# Neural-network predictions for possibly hypothetical materials

Calculations on Ta4Al11Si (space group P42/mcm, no. 132) with ML-r²SCAN yield an ε2^inter(5 eV) of 16.3.

With ML-r²SCAN, we obtain for SrPdSn (space group Pnma, no. 62) an ε2^inter(5 eV) of 5.44.

With ML-r2SCAN+rVV10, we obtain for La4CeSe2S (space group Imma, no. 74) an ε2^inter(5 eV) of 5.60.

With ML-r2SCAN+rVV10, we obtain for AcSnSb2 (space group P4/mmm, no. 123) an ε2^inter(5 eV) of 6.45.

With ML-r²SCAN, we obtain for Ca2Ag6Pd (space group C2/m, no. 12) an ε2^inter(5 eV) of 4.30.

With ML-r²SCAN, we obtain for TiPd8Sn4 (space group P-3m1, no. 164) an ε2^inter(5 eV) of 7.43.

With ML-r²SCAN, we obtain for Zr4ZnPN2 (space group P-6m2) an ε2^inter(5 eV) of 6.91.

Calculations on CrMn2Ag9 (space group P4/mmm, no. 123) with ML-r²SCAN yield an ε2^inter(5 eV) of 4.50.

Calculations on Tb4AsGa12 (space group Im-3m, no. 229) with ML-r²SCAN yield an ε2^inter(5 eV) of 7.37.

With ML-r2SCAN+rVV10, we obtain for Sc6P5Sb (space group C2/m, no. 12) an ε2^inter(5 eV) of 8.37.

With ML-r²SCAN, we obtain for La2Ga3Al4 (space group C2/m) an ε2^inter(5 eV) of 7.16.

Calculations on Pt3Ga5 (space group I4/m, no. 87) with ML-r²SCAN yield an ε2^inter(5 eV) of 8.7.

Calculations on YIn8 (space group I4/mmm, no. 139) with ML-r²SCAN yield an ε2^inter(5 eV) of 2.20.

Calculations on Ba3Ru (space group P63/mmc, no. 194) with ML-r²SCAN yield an ε2^inter(5 eV) of 2.12.

With ML-r2SCAN+rVV10, we obtain for ScO (space group Fm-3m) an ε2^inter(5 eV) of 1.17.

With ML-r²SCAN, we obtain for BaAg2 (space group Cmcm) an ε2^inter(5 eV) of 3.62.